Machine-learning estimates, not calculations

Ta₄AlC₃ (0001) [P6₃/mmc] on a Nb₃Ge (111) [Pm3̄n] substrate by ML-estimated r2SCAN+rVV10 => work of separation 3.9 J/m²
P-3m1 TiSe2(0001) on Fm-3m LiCl(100) by ML-estimated r2SCAN+rVV10 (remark: this method failed a lab check: work of separation) => work of separation 0.22 J/m²
HfW₂ (100) [Fd3̄m] on a NdPt₂ (100) [Fd3̄m] substrate by ML-estimated r2SCAN+rVV10 => work of separation 5.2 J/m²
Pd₄Se (110) [P4̄2₁c] on a ZrO₂ (001) [P4₂/nmc] substrate by ML-estimated r2SCAN+rVV10 (remark: this method failed a lab check: work of separation) => work of separation 1.35 J/m²
NbN (101̄2) [P6̄m2] on a ZnGeAs₂ (100) [I4̄2d] substrate by ML-estimated r2SCAN+rVV10 (remark: this method failed a lab check: work of separation) => work of separation 3.16 J/m²
P4/mbm V3B2(100) on Fm-3m Ir(100) by ML-estimated r2SCAN+rVV10 => work of separation 6.17 J/m²
ZrC (100) [Fm3̄m] on a CdS (110) [F4̄3m] substrate by ML-estimated r2SCAN+rVV10 (remark: this method failed a lab check: work of separation) => work of separation 0.75 J/m²
GaP (110) [F4̄3m] on a Sr₂Ta₂O₇ (010) [Cmcm] substrate by ML-estimated r2SCAN+rVV10 => work of separation 0.85 J/m²
NbGe₂ (101̄1) [P6₂22] on an InSe (0001) [R3m] substrate by ML-estimated r2SCAN+rVV10 (remark: this method failed a lab check: work of separation) => work of separation 0.44 J/m²
I-4 Zr3Te(100) on Pm-3m VRh3(100) by ML-estimated r2SCAN+rVV10 => work of separation 3.73 J/m²
GeTe (111) [Fm3̄m] on a BaSnF₆ (112̄0) [R3̄] substrate by ML-estimated r2SCAN+rVV10 => work of separation 0.29 J/m²
FeCo (110) [Pm3̄m] on a Ni₂Si (100) [Pnma] substrate by ML-estimated r2SCAN+rVV10 => work of separation 4.2 J/m²